Machine-learning estimates, not calculations

ML-predicted r2SCAN+rVV10 gives rhombohedral RbSmSe2(10-14) with a L12 TmIn3(110) overlayer (remark: this method failed a lab check: work of separation) an ideal work of separation (W_sep) of 0.84 J m⁻².
ML-predicted r2SCAN+rVV10 gives calcium ferrite-type SrIn2O4(001) with a B2 LiTl(110) overlayer (remark: this method failed a lab check: work of separation) an ideal work of separation (W_sep) of 1.32 J m⁻².
ML-predicted r2SCAN+rVV10 gives Im-3m Mo(110) on R-3m NiBr2(0001) (remark: this method failed a lab check: work of separation) an ideal work of separation (W_sep) of 0.45 J m⁻².
ML-predicted r2SCAN+rVV10 predicts that α-Tl(10-11) with a tetragonal ZrSiSe(001) overlayer has an ideal work of separation (W_sep) of 0.56 J m⁻².
ML-predicted r2SCAN+rVV10 predicts that CsCl-type ErMg(110) with a hexagonal NbB2(10-11) overlayer has an ideal work of separation (W_sep) of 2.95 J m⁻².
ML-predicted r2SCAN+rVV10 gives monoclinic HfS3(001) with a HfO2(011) (Pbca) overlayer an ideal work of separation (W_sep) of 0.44 J m⁻².
ML-predicted r2SCAN+rVV10 predicts that I4/mmm TiH2(101) on I4/mcm CoSn2(110) has an ideal work of separation (W_sep) of 1.49 J m⁻².
ML-predicted r2SCAN+rVV10 predicts that P63/mcm Sc5Ge3(10-10) on P4/mmm NbIr(110) has an ideal work of separation (W_sep) of 4 J m⁻².